Machine-learning estimates, not calculations

Within ML-HSE, the Li_Zn-Si_Zn complex in zinc blende ZnS in F4̄3m is found to have a binding energy Eb for (Li_Zn–Si_Zn)⁻¹ from Li_Zn⁻¹ + Si_Zn⁰ (> 0 is attractive) of 0.2 eV. The K_Ga-Si_Ga complex in wurtzite GaN in P6₃mc was studied in ML-HSE, where its binding energy Eb for (K_Ga–Si_Ga)⁻¹ from K_Ga⁻² + Si_Ga⁺¹ (> 0 is attractive) equals 1.21 eV. The Be_Zr-V_O complex in monoclinic ZrO₂ in P2₁/c was studied in ML-estimated HSE, where its binding energy Eb for neutral defects (> 0 is attractive) equals 6.9 eV. The Li_La-V_O complex in A-La₂O₃ was studied in ML-estimated HSE, where its binding energy Eb for (Li_La–V_O)⁻⁴ from Li_La⁻² + V_O⁻² (> 0 is attractive) equals -0.3 eV.